Ce3HfAl16W4 (I-4m2) | ML-r2SCAN | spectral width of the indefinite-permittivity range 0.000 eV
W-Nb-Fe compound W₂NbFe₃ (P4/mmm) | ML-r2SCAN | spin polarisation P(EF) 21 %